# Output of a DFT surrogate

YGa2H2 (10-11) surface (P-3m1, No. 164) / ML-r²SCAN / specific surface energy 0.71 J/m2
film of NbSi on a-Al2O3 / ML-r²SCAN (remark: a learned potential made the glass) / unrelaxed W_sep 1.27 J/m2
Ba12GeTeP4 (P-6m2, No. 187) / ML-r2SCAN+rVV10 / B_0 20.7 GPa
Sc3SnC (Cmcm, No. 63) / ML-GGA-PBEsol / intrinsic resistivity at 300 K 37.7 uOhm cm